ML estimates for possibly hypothetical materials

Crystal & Symmetry & System & Method & Lattice contribution to thermal conductivity in the isotopically pure limit [W m⁻¹ K⁻¹] \\
\hline
ordered FrBr$_{0.8}$Cl$_{0.2}$ & Immm & temp. 300 K & ML-r²SCAN+rVV10 & 0.57 \\